Output of a DFT surrogate for possibly hypothetical materials (not first-principles results).

Er12Si5S28 (#1) / ML-hybrid DFT (HSE06) / E_form -1.78 eV per atom
KAgSe (#63), K_{i} center, at the allowed chemical potentials that minimize its formation energy / ML-r²SCAN with HSE06 band edges (remark: further charges may be stable) / defect formation energy with E_F halfway between the VBM and CBM 1.28 eV